# Neural-network predictions for possibly hypothetical materials (not calculations)

Ag2Li3AuO4 (C2/m) | ML-HSE06 hybrid DFT | estimated minimum direct energy gap 2.80 eV
ZnB2Se4 (I-4) | ML-HSE06 hybrid DFT | estimated minimum direct energy gap 3.25 eV
Y2MgTiIn3N7 (C2221) | ML-r2SCAN meta-GGA | estimated minimum direct energy gap 1.57 eV
Tl2Ge(SeO4)2 (I-4) | ML-r2SCAN+rVV10 | estimated minimum direct energy gap 3.92 eV